Approximate values from a learned model for known or invented materials (not first-principles results):

ML-hybrid DFT (HSE06) gives SrCaCuF6 (P-31c) an estimated direct band gap with SOC of 4.62 eV. ML-r²SCAN+rVV10 predicts that ordered Rb0.5Na0.5SrBr3 (R-3) has an estimated direct band gap with SOC of 4.96 eV. ML-hybrid DFT (HSE06) gives Rb5SbO5 (Cmc21) an estimated direct band gap with SOC of 2.95 eV. ML-hybrid DFT (HSE06) predicts that ZnSb2S6 (C2/m) has an estimated direct band gap with SOC of 1.57 eV. ML-hybrid DFT (HSE06) gives YCuTeSe (P21/c) an estimated direct band gap with SOC of 0.90 eV. ML-r²SCAN+rVV10 predicts that Ca3SnTe4 (Cmmm) has an estimated direct band gap with SOC of 1.73 eV. ML-hybrid DFT (HSE06) predicts that MgCdSe2 (Pmc21) has an estimated direct band gap with SOC of 2.43 eV. ML-hybrid DFT (HSE06) gives Cd2ScGaTe5 (Cmc21) an estimated direct band gap with SOC of 1.08 eV. ML-hybrid DFT (HSE06) predicts that Sb2Te2Se (R-3m) has an estimated direct band gap with SOC of 0.16 eV. ML-DFT (r2SCAN) predicts that Cu2ZnSiTe2Se2 (Fmm2) has an estimated direct band gap with SOC of 0.30 eV. ML-r²SCAN+rVV10 predicts that Rb3TlCe2Se6 (C2/m) has an estimated direct band gap with SOC of 0.43 eV. ML-r²SCAN+rVV10 gives Ra2LaBeSi3As7 (Ibam) an estimated direct band gap with SOC of 0.69 eV. ML-DFT (r2SCAN) gives TiSnMo2O7 (C2) an estimated direct band gap with SOC of 1.01 eV. ML-r²SCAN+rVV10 predicts that HgInPSe (R3m) has an estimated direct band gap with SOC of 0.16 eV. ML-hybrid DFT (HSE06) predicts that TlPO(SO4)2 (P212121) has an estimated direct band gap with SOC of 4.92 eV. ML-hybrid DFT (HSE06) gives ordered CdInSn0.25Ge0.75Sb3 (P-1) an estimated direct band gap with SOC of 0.22 eV. ML-DFT (r2SCAN) predicts that TaSeO5 (P31m) has an estimated direct band gap with SOC of 3.72 eV. ML-hybrid DFT (HSE06) gives BiMgO3 (P-1) an estimated direct band gap with SOC of 2.48 eV. ML-r²SCAN+rVV10 gives BaCa2SnCl8 (P2/m) an estimated direct band gap with SOC of 3.82 eV. ML-hybrid DFT (HSE06) gives BaCa2Bi2 (P-3m1) an estimated direct band gap with SOC of 1.28 eV. ML-hybrid DFT (HSE06) gives BaMo(IO3)6 (P-1) an estimated direct band gap with SOC of 3.59 eV. ML-hybrid DFT (HSE06) predicts that ordered BaCl0.5Br0.5O (R-3m) has an estimated direct band gap with SOC of 4.70 eV. ML-r²SCAN+rVV10 gives K2CdSiSe4 (I-42m) an estimated direct band gap with SOC of 2.60 eV. ML-hybrid DFT (HSE06) gives Bi2Se2Te (R3m) an estimated direct band gap with SOC of 0.14 eV. ML-hybrid DFT (HSE06) predicts that BaZr(IO3)6 (P-1) has an estimated direct band gap with SOC of 4.75 eV. ML-hybrid DFT (HSE06) predicts that Ca8LaPaN8 (Pca21) has an estimated direct band gap with SOC of 2.03 eV. ML-GW (G0W0@r²SCAN) predicts that ordered CdSn0.5Ge0.5As2 (I-4) has an estimated direct band gap with SOC of 0.35 eV. ML-DFT (r2SCAN) gives Ca4V2P3N3 (Cm) an estimated direct band gap with SOC of 0.73 eV. ML-r²SCAN+rVV10 gives RbTlSiSeS2 (C2/m) an estimated direct band gap with SOC of 2.52 eV. ML-hybrid DFT (HSE06) gives Li3PdSc3O8 (R-3m) an estimated direct band gap with SOC of 3.44 eV. ML-r²SCAN+U gives Zn3FeO4 (P2) an estimated direct band gap with SOC of 0.63 eV. ML-r²SCAN+rVV10 predicts that Ge3Sb3AsSe12 (P21/c) has an estimated direct band gap with SOC of 1.26 eV.